{"formula": "Ca₂ScGaO₄", "sg": "#164", "xc": "ML-r2SCAN+U", "effective mass of conduction electrons within the a–b plane [m_e]": 0.60}
{"formula": "Sr₃CrO₅", "sg": "#140", "xc": "ML-r2SCAN+U", "effective mass of conduction electrons within the a–b plane [m_e]": 4.7}
{"formula": "Rb₃Rh₂H₉", "sg": "#194", "xc": "ML-r²SCAN", "effective mass of conduction electrons within the a–b plane [m_e]": 2.51}
{"formula": "GeLa₂Te₄", "sg": "#121", "xc": "ML-r2SCAN+rVV10", "effective mass of conduction electrons within the a–b plane [m_e]": 0.51}
{"formula": "Rb₃ZnH₅", "sg": "#127", "xc": "ML-r²SCAN", "effective mass of conduction electrons within the a–b plane [m_e]": 1.02}
{"formula": "LaMoN₃", "sg": "#161", "xc": "ML-r²SCAN", "effective mass of conduction electrons within the a–b plane [m_e]": 1.02}
{"formula": "In₃AgCo₂O₉", "sg": "#165", "xc": "ML-r2SCAN+U", "effective mass of conduction electrons within the a–b plane [m_e]": 3.3}
{"formula": "K₂CaSnS₄", "sg": "#121", "xc": "ML-r2SCAN+rVV10", "effective mass of conduction electrons within the a–b plane [m_e]": 0.60}
{"formula": "Cs₃CaHg₂F₉", "sg": "#164", "xc": "ML-r²SCAN", "effective mass of conduction electrons within the a–b plane [m_e]": 0.51}
{"formula": "HfTi₂Pd₄Sb₄", "sg": "#121", "xc": "ML-r²SCAN", "effective mass of conduction electrons within the a–b plane [m_e]": 1.52}
{"formula": "Rb₆AgF₁₂", "sg": "#148", "xc": "ML-r²SCAN", "effective mass of conduction electrons within the a–b plane [m_e]": 17.2}
{"formula": "Cs3CaLu3GeSe8", "sg": "P3", "xc": "ML-r2SCAN+rVV10", "effective mass of conduction electrons within the a–b plane [m_e]": 0.73}
{"formula": "Ti3TeBr7", "sg": "P3m1", "xc": "ML-r2SCAN+U+rVV10", "effective mass of conduction electrons within the a–b plane [m_e]": 4.2}
{"formula": "Ba₃Tl(AlO₃)₃", "sg": "#148", "xc": "ML-r²SCAN", "effective mass of conduction electrons within the a–b plane [m_e]": 0.72}
{"formula": "Al₆(BO₃)₅F₃", "sg": "#176", "xc": "ML-r²SCAN", "effective mass of conduction electrons within the a–b plane [m_e]": 0.62}
{"formula": "Cs2CaCdAs2", "sg": "P-4m2", "xc": "ML-r2SCAN+rVV10", "effective mass of conduction electrons within the a–b plane [m_e]": 0.165}